Crystal & Symmetry & Functional & Modulus of elasticity in shear [GPa] \\
\hline
Ti3Fe2Te2PdSe6 & C2/m, #12 & ML-r2SCAN & 22 \\
PtPdLu & Cmm2, #35 & ML-r2SCAN & 52 \\
La2CoSn3Sb4 & P4mm & ML-r²SCAN+rVV10 & 33 \\
Nb3Ta9La4N24 & Fdd2, #43 & ML-PBEsol & 109 \\
Au4Ga5Mg & P-1, #2 & ML-r2SCAN & 20 \\
FeIn4Zn2Al9Si2 & P-3m1, #164 & ML-PBEsol & 27 \\
Be2Zr4C5 & P-3m1, #164 & ML-r2SCAN & 188 \\
IrUSi & Pnma, #62 & ML-r2SCAN & 68 \\